Properties predicted by machine learning (not first-principles results)

With ML-HSE06 + SOC, we obtain for the junction between In0.1875Al0.0625Ga0.75Sb and AlSb, coherently strained to (001)-oriented InAs an estimated band gap of the second layer of 1.42 eV.
Calculations on AcLu2H6Cl3O6 (P2_1/m, No. 11) with ML-r2SCAN+rVV10 yield a max. phonon frequency of 3768 cm^-1.
With ML-DFT-r2SCAN, we obtain for SrRh2S4 (Pnma, No. 62) a stiffness coefficient c66 of 50.9 GPa.
Calculations on Cs2NaMnF6 (I4/mmm, No. 139) (calculated at 300 K) with ML-r2SCAN+U yield a κ_L of 1.53 W m-1 K-1.
Calculations on KPN2 (C2/c, No. 15) with ML-r2SCAN + SOC yield a valence-band spin-splitting coefficient α of 0.0000 eV Å.
With ML-DFT-r2SCAN, we obtain for LaNbGa (P4/nmm) a stiffness coefficient c13 of 41 GPa.
With ML-DFT-r2SCAN, we obtain for CaPt2RuSn (P21/m) a cohesive energy with SOC of 4.83 eV/atom.
With ML-DFT-r2SCAN, we obtain for Sr8Cu3In4F5 (Immm, No. 71) an interband contribution to ε_2 at 3 eV of 6.53.